This document contains no calculations or measurements, only machine-learned estimates of what each named method would give. Some random noise has been added.

The relaxed adhesion energy (work per area to split the interface, minimized over which surface keeps the impurity) that ML-predicted DFT (r2SCAN) assigns to silver(001) deposited over S at 10.5 atoms per nm² on Ti-terminated pentatitanium trisilicide (0001) (Mn5Si3 type) (remark: not checked against measurements) is 0.75 J m⁻².
System: the Sb–H complex (Sb_Zr–H_i) in monoclinic O2Zr (P21/c); functional: ML-predicted hybrid DFT (HSE06); binding energy (positive if they attract) (between neutral defects): about 0.62 eV.
Applied to a vacancy of O next to interstitial W in rutile SnO2 (P42/mnm), ML-predicted hybrid DFT (HSE06) gives the pairing energy (neutral pair from neutral constituents, positive means attraction) as 1.97 eV.
With exchange and correlation described by ML-predicted DFT (r2SCAN), the segregation energy (energy change on moving the dopant from inside the semiconductor to its most stable interface site) for a single C interstitial at an interface site in the NbIr/silicon(110) stack (remark: an idealized interface) is -3.3 eV.
At the ML-predicted DFT (r2SCAN) level, the segregation energy (negative when the best interface site is more stable than a site inside the semiconductor) for the tungsten digermanide/germanium(111) interface with the Na interstitial (remark: an idealized interface) is -0.3 eV.
In ML-predicted DFT (r2SCAN), the segregation energy (best interface site versus semiconductor bulk, negative values favour pile-up) associated with Se on a host lattice site at the interface that germanium(001) forms with iridium (remark: an idealized interface) is -2.16 eV.
With the ML-predicted hybrid DFT (HSE06) functional, the pairing energy for neutral defects (energy released on pairing) for Sn at the Sc position paired with the Na interstitial (Sn(Sc)–Na(i)) in C-type scandium oxide works out to about 0.2 eV.
ML-predicted DFT (r2SCAN) predicts the work of separation for silver(111) deposited over F at 1/4 monolayer coverage on ruthenium dioxide (101) (rutile type) (remark: not checked against measurements) to be 1.0 J m⁻².
According to ML-predicted DFT (r2SCAN), the segregation energy (final minus initial energy as the dopant leaves the semiconductor interior for the best interface site) for interstitial Mn located at the SiGe(110)/triiron silicide boundary (remark: an idealized interface) equals -3.16 eV.
When N occupying one Si site where a-Al₀.₉Mg₀.₁O₁.₄₅ meets SiGe(001) (remark: an idealized interface; a learned potential made the glass) is treated with ML-predicted DFT (r2SCAN), the segregation energy (final minus initial energy as the dopant leaves the semiconductor interior for the best interface site) is -1.54 eV.
With exchange and correlation described by ML-predicted DFT (r2SCAN), the relaxed film-substrate work of separation for magnesium oxide (001) (rock salt type) coated with barium(110), with N at an areal density of 10.4 nm^-2 at the boundary (remark: not checked against measurements) is 0.1 J m⁻².
